# Properties predicted by machine learning (not calculations)

Q: What does ML-PBEsol give for the (101) face of manganese copper boride (Mn$_{4}$Cu$_{3}$B) in #123?
A: The workfunction is 4.37 eV.